Properties predicted by machine learning for known or invented materials (not calculations)

According to ML-r²SCAN, MgIr6Al5 (Immm) has a reflectance (633 nm) of 47.2 %.
According to ML-r²SCAN+rVV10, Mg2Si(111) (Fm-3m)/Ca3VN3(010) (Cmcm) has a shortest distance across of 2.10 Å.
At the ML-HSE level, AlIn21Ga2P24 (P1) shows a birefringence of 0.007.
At the ML-HSE level, BP (F-43m) shows a refractive index of 2.87.
According to ML-r²SCAN, Sr5Sn2As (I4/mcm) has a states at Fermi level of 0.0375 per eV per atom.
According to ML-r²SCAN, Nd2Pd4InSn (P-3m1) has a reflectance (dip in reflectance) of 32.5 %.
At the ML-r²SCAN level, Ir4WMn3 (P4/mmm) shows a net moment of 0.001 μB per atom.
At the ML-r²SCAN+U shifted to the HSE06 gap level, Zn2MnWO6 (P1) shows a birefringence at long wavelengths of 0.096.
At the ML-r²SCAN+rVV10 shifted to the HSE06 gap level, RbHCl2 (I4/mcm) shows a predicted onset above band gap of 0.082 eV.
At the ML-r²SCAN level, Mn2InSi (P4/mmm) shows a lead of parallel spins over the best other order of -49 meV per magnetic atom.
At the ML-r²SCAN+SOC level, Mg2VZn2PN6 (Cmc21) shows a conduction spin splitting of 0.0 meV.
According to ML-r²SCAN+rVV10 and r²SCAN, Zr2GePb8S17 (R3) has a largest thickness coupling k2 of 4.77 %.